Estimates for ideal, clean interfaces

Na2Te(110) (Fm-3m) deposited on Ba2PbO4(001) (I4/mmm)
functional: estimated r2SCAN+rVV10
work of separation: 0.46 J/m²

P6/mmm LaZn5(11-21) on Fm-3m Al(110)
functional: estimated r2SCAN+rVV10
work of separation: 1.94 J/m²

Y5Ge3(0001) (P63/mcm) deposited on Ga2O3(0001) (R-3c)
functional: estimated r2SCAN+rVV10
remark: this method failed a lab check: work of separation
work of separation: 3 J/m²

CoSi2(111) (Fm-3m) deposited on RbLaSe2(0001) (R-3m)
functional: estimated r2SCAN+rVV10
remark: this method failed a lab check: work of separation
work of separation: 0.41 J/m²

TbZn(111) (Pm-3m) deposited on LaCu2(0001) (P6/mmm)
functional: estimated r2SCAN+rVV10
work of separation: 2.66 J/m²

Pd2Si(10-10) (P-62m) deposited on ZrSi(111) (Cmcm)
functional: estimated r2SCAN+rVV10
work of separation: 2.99 J/m²

Co2MnSn(100) (Fm-3m) deposited on PrMg2(110) (Fd-3m)
functional: estimated r2SCAN+rVV10
work of separation: 3.13 J/m²

Ti(0001) on BaSO4(100) (baryte structure)
functional: estimated r2SCAN+rVV10
remark: this method failed a lab check: a work of adhesion's change between two substrates
work of separation: 1.15 J/m²